Estimates from a network trained on simulations for real and hypothetical materials:

- BaMoO4(001) [I4_1/a]/B6O(10-11) [R-3m] heterointerface: ML-r2SCAN+rVV10 with HSE06 band edges valence band offset ΔEv (positive if lower in B6O) -3.26 eV
- CaF2(111) [Fm-3m]/ZnSnP2(110) [I-42d] heterointerface: ML-r2SCAN+rVV10 with HSE06 band edges valence band offset ΔEv (positive if lower in ZnSnP2) -5.20 eV
- LiC(112) [Immm]/NaI(100) [Fm-3m] heterointerface: ML-r2SCAN+rVV10 with HSE06 band edges valence band offset ΔEv (positive if lower in NaI) -0.78 eV
- CdSe(110) [F-43m]/Tm2O2S(0001) [P-3m1] heterointerface: ML-r2SCAN+rVV10 with HSE06 band edges (remark: 4f levels left out) valence band offset ΔEv (positive if lower in Tm2O2S) 0.36 eV
- TiO2(101) [I4_1/amd]/PbTiO3(110) [Pm-3m] heterointerface: ML-r2SCAN+rVV10 with HSE06 band edges valence band offset ΔEv (positive if lower in PbTiO3) -1.04 eV
- LiI(110) [Fm-3m]/Rb2PbCl6(110) [Fm-3m] heterointerface: ML-r2SCAN+rVV10 with HSE06 band edges valence band offset ΔEv (positive if lower in Rb2PbCl6) 1.82 eV
- P63mc AlN(11-20) on Cmc21 Ag2GeS3(100): ML-r2SCAN+rVV10 with HSE06 band edges valence band offset ΔEv (positive if lower in Ag2GeS3) -1.02 eV
- Ba2PCl(10-14) [R-3m]/MoSe2(0001) [P6_3/mmc] heterointerface, fit 2: ML-r2SCAN+rVV10 with HSE06 band edges valence band offset ΔEv (positive if lower in MoSe2) 0.67 eV
- KMgF3(100) [Pm-3m]/MoTe2(0001) [P6_3/mmc] heterointerface: ML-r2SCAN+rVV10 with HSE06 band edges valence band offset ΔEv (positive if lower in MoTe2) -4.05 eV
- GaP(110) [F-43m]/Ba2ZnN2(101) [I4/mmm] heterointerface: ML-r2SCAN+rVV10 with HSE06 band edges valence band offset ΔEv (positive if lower in Ba2ZnN2) -1.25 eV
- AgInO2(01-12) [R-3m]/PbTe(100) [Fm-3m] heterointerface: ML-r2SCAN+rVV10 with HSE06 band edges valence band offset ΔEv (positive if lower in PbTe) -1.34 eV
- Ga2O3(01-12) [R-3c]/BP(111)B [F-43m] heterointerface: ML-r2SCAN+rVV10 with HSE06 band edges valence band offset ΔEv (positive if lower in BP) -3.81 eV
- Sr4P2O(110) [I4/mmm]/MoTe2(0001) [P6_3/mmc] heterointerface, fit 2: ML-r2SCAN+rVV10 with HSE06 band edges valence band offset ΔEv (positive if lower in MoTe2) 0.72 eV
- ZrO2(100) [P4_2/nmc]/Mg2Sn(110) [Fm-3m] heterointerface: ML-r2SCAN+rVV10 with HSE06 band edges valence band offset ΔEv (positive if lower in Mg2Sn) -5.02 eV
- Ca2Al2O5(010) [Ima2]/Bi2GeO5(100) [Cmc2_1] heterointerface: ML-r2SCAN+rVV10 with HSE06 band edges valence band offset ΔEv (positive if lower in Bi2GeO5) 0.56 eV
- CsAuCl3(100) [I4/mmm]/RbYS2(0001) [R-3m] heterointerface: ML-r2SCAN+rVV10 with HSE06 band edges valence band offset ΔEv (positive if lower in RbYS2) -0.69 eV